Task: estimate the ML-DFT (r2SCAN) result for a-Hf0.74Ba0.26Ox (remark: a learned potential made the glass).
Answer: static dielectric constant 16.7

Task: estimate the ML-r²SCAN+rVV10 with HSE06 band edges result for a film of cubic In2O3(100) on orthorhombic GeSe(001).
Answer: VBO (film − the substrate) -2.69 eV

Task: estimate the ML-r²SCAN+rVV10 result for BaSeO4(2 1 0) surface [Pnma, No. 62].
Answer: surface energy σ 0.55 J m⁻²

Task: estimate the ML-r²SCAN+rVV10 result for orthorhombic BaMgF4(010) on orthorhombic SrGd2O4(001) (remark: this method failed a lab check).
Answer: W_sep 0.82 J m⁻²

Q: What does ML-r²SCAN+D3 give for a-As–Sb–Se (38 at.% As, 5 at.% Sb and 57 at.% Se) (remark: a learned potential made the glass)?
A: The energy of formation per atom is -0.03 eV per atom.

Q: What does ML-DFT (r2SCAN) give for the AgMo–a-HfSiO4 interface (remark: a learned potential made the glass)?
A: The rigid work of separation is 0.46 J m⁻².

Task: estimate the ML-DFT (r2SCAN) result for the neutral Va_Zn defect in MnZn6Ga [Amm2, No. 38] (Zn-rich).
Answer: formation enthalpy 0.23 eV

Task: estimate the ML-PBEsol + spin-orbit coupling result for SiTi2 [Cmcm, No. 63].
Answer: resistivity ρ at 300 K 35.8 μΩ-cm

Q: What does ML-r²SCAN+rVV10 on a learned potential's paths give for lithium hopping between interstitial positions in LiMg2AlSe4 [I-42m, No. 121] (ion charge: 1, path: the easiest)?
A: The activation barrier for hopping is 0.47 eV.

Task: estimate the ML-DFT (r2SCAN) result for TmCr16Cu2SnRu2 [Fmmm, No. 69].
Answer: resistivity ρ at 300 K 97 μΩ-cm

Task: estimate the ML-r²SCAN+rVV10 result for Y2SnBr6(10-14) surface [R3, No. 146].
Answer: surface energy σ 0.21 J m⁻²

Task: estimate the ML-r²SCAN with HSE06 band edges result for the Mg_Cu defect in CuGaS2 [I-42d, No. 122] (remark: further charges may be stable).
Answer: (+1/0) charge transition level above the VBM 2.13 eV

Q: What does an ML model of a dielectric-dependent hybrid + spin-orbit coupling give for the interface of CaxPb1−xSnO3 (x = 0.5) with SrZrxSn1−xO3 (x = 0.25), coherently strained to (001)-oriented KTaO3 (remark: this method failed a lab check)?
A: The CBO (second layer − the first layer) is 0.78 eV.

Task: estimate the ML-DFT (r2SCAN) result for a dilute Pt impurity in Cr [Im-3m, No. 229].
Answer: E_sol relative to the pure solute element -0.20 eV

Task: estimate the ML-r²SCAN+rVV10 result for single-layer BiOI on a Rh(110) electrode.
Answer: unrelaxed W_sep 1.05 J m⁻²

Task: estimate the ML-DFT (r2SCAN) result for La2Mo2C3 [P21/c, No. 14].
Answer: predicted bandgap 0.00 eV